Surrogate-model predictions

Crystal	Space group	Case	Functional	Result
ferroelectric orthorhombic hafnium oxide	-	complex of a Li substitutional on Hf and a F substitutional on O	estimated hybrid DFT (HSE06)	binding energy of the complex (neutral defects, energy released on pairing) 5.4 eV
zinc-blende Si<sub>0.5</sub>Ge<sub>0.5</sub>	F-43m, no. 216	complex of interstitial Mn and interstitial Cr, ordered arrangement of the alloy atoms	surrogate hybrid DFT (HSE06)	binding energy of the complex (p-type limit, E<sub>F</sub> = E<sub>v</sub>, energy released on pairing) 0.06 eV
zinc-blende cadmium telluride	-	complex of a N substitutional on Te and a Ge substitutional on Cd	ML-predicted hybrid DFT (HSE06)	binding energy of the complex ((Ge<sub>Cd</sub>-N<sub>Te</sub>)<sup>-</sup> from Ge<sub>Cd</sub><sup>0</sup> + N<sub>Te</sub><sup>-</sup>, energy released on pairing) 0.4 eV
anatase titanium dioxide	-	complex of a K substitutional on Ti and a Ba substitutional on Ti	ML-predicted hybrid DFT (HSE06)	binding energy of the complex (Fermi level at the host's own trapped hole's level, energy released on pairing) -0.73 eV
IGZO (InGaZnO<sub>4</sub>)	P2/m, no. 10	complex of an Y substitutional on Zn and a Mg substitutional on Zn, ordered arrangement of the alloy atoms	surrogate hybrid DFT (HSE06)	binding energy of the complex (neutral defects, energy released on pairing) 0.05 eV
4H-silicon carbide	-	complex of interstitial K and a Se substitutional on C	ML-estimated hybrid DFT (HSE06)	binding energy of the complex ((Se<sub>C</sub>-K<sub>i</sub>)<sup>+</sup> from Se<sub>C</sub><sup>0</sup> + K<sub>i</sub><sup>+</sup>, energy released on pairing) 0.35 eV
cubic BAs	F-43m	Mo on B's site next to Nb on B's site	ML-predicted hybrid DFT (HSE06)	binding energy of the complex ((Mo<sub>B</sub>-Nb<sub>B</sub>)<sup>2+</sup> from Mo<sub>B</sub><sup>+</sup> + Nb<sub>B</sub><sup>+</sup>, energy released on pairing) 0.06 eV
wurtzite GaN	P63mc	Sc on Ga's site next to Te on N's site	ML-hybrid DFT (HSE06)	binding energy of the complex ((Sc<sub>Ga</sub>-Te<sub>N</sub>)<sup>2+</sup> from Sc<sub>Ga</sub><sup>0</sup> + Te<sub>N</sub><sup>2+</sup>, energy released on pairing) 0.23 eV